# Surrogate-model predictions for real and hypothetical materials (not simulated directly)

[ML-r²SCAN] Zn5Co in P-43m: logarithmic volume derivative of the magnetic moment = 1.83
[ML-r2SCAN+U] Cu3ZnCo4O12 in Im-3: logarithmic volume derivative of the magnetic moment = 1.58
[ML-r²SCAN] Hf2Zr8FeRu2 in P-43m: logarithmic volume derivative of the magnetic moment = 3.07
[ML-r²SCAN] CaNiTiS3 in P21/m: logarithmic volume derivative of the magnetic moment = 3.63
[ML-r²SCAN] Ce2ReC2 in Pnma: logarithmic volume derivative of the magnetic moment = 4.72
[ML-r²SCAN] CeY2AgMo4Au in Cmmm: logarithmic volume derivative of the magnetic moment = 4.33
[ML-r²SCAN] SrCu(SO4)2 in P-1: logarithmic volume derivative of the magnetic moment = 0.04
[ML-r²SCAN] Ni2ZnN in R-3m: logarithmic volume derivative of the magnetic moment = 4.28
[ML-r²SCAN] CrPt5Sb in P4/mmm: logarithmic volume derivative of the magnetic moment = 0.55
[ML-r²SCAN] MgTiFe4 in F-43m: logarithmic volume derivative of the magnetic moment = 1.21
[ML-r²SCAN] ZnNi2 in Fd-3m: logarithmic volume derivative of the magnetic moment = 2.13
[ML-r²SCAN] ThMgCr6P11 in P-3m1: logarithmic volume derivative of the magnetic moment = 2.16
[ML-r²SCAN] CaHf2MnAl3V2 in I4/mmm: logarithmic volume derivative of the magnetic moment = 1.31
[ML-r²SCAN] Au5Pt4Ir in P4/mmm: logarithmic volume derivative of the magnetic moment = 4.99
[ML-r²SCAN] La2MnSi2 in C2/m: logarithmic volume derivative of the magnetic moment = 0.51
[ML-r2SCAN+U] GdTi2Li5 in Pbam: logarithmic volume derivative of the magnetic moment = 0.30
[ML-r²SCAN] Al3FeRu3W12 in P4/mmm: logarithmic volume derivative of the magnetic moment = 1.92
[ML-r²SCAN] Ca2Ce5Sn5Au2 in P63/mcm: logarithmic volume derivative of the magnetic moment = 0.25
[ML-r²SCAN] CePd2Ge2 in P4/nmm: logarithmic volume derivative of the magnetic moment = 0.72
[ML-r²SCAN] BaCu2O3 in Cmmm: logarithmic volume derivative of the magnetic moment = 0.05
[ML-r2SCAN+U] V2Cd3W6O22 in R3m: logarithmic volume derivative of the magnetic moment = 0.30
[ML-r²SCAN] YVSi2Ge2Bi2 in P4mm: logarithmic volume derivative of the magnetic moment = 5.45
[ML-r2SCAN+U] ZnFe(CO3)2 in P-1: logarithmic volume derivative of the magnetic moment = 0.01
[ML-r²SCAN] MgMnRh2C in P4/mmm: logarithmic volume derivative of the magnetic moment = 0.72
[ML-r2SCAN+U] Zn3Fe3O2F10 in P21/m: logarithmic volume derivative of the magnetic moment = 0.06
[ML-r²SCAN] Sr4Ga2Cu4Ag2C3 in Fm-3m: logarithmic volume derivative of the magnetic moment = 0.70
[ML-r2SCAN+rVV10] MnNb2Te6 in C2/m: logarithmic volume derivative of the magnetic moment = 0.43
[ML-r²SCAN] MnNiIrGa in F-43m: logarithmic volume derivative of the magnetic moment = 0.41
[ML-r²SCAN] ZrMnIrSi2 in I-4m2: logarithmic volume derivative of the magnetic moment = 1.26
[ML-r²SCAN] MgMnNi2C in P-6m2: logarithmic volume derivative of the magnetic moment = 0.99
[ML-r²SCAN] Y3Ir in Pnma: logarithmic volume derivative of the magnetic moment = 2.32
[ML-r²SCAN] Co2ZrGa in Cmcm: logarithmic volume derivative of the magnetic moment = 1.89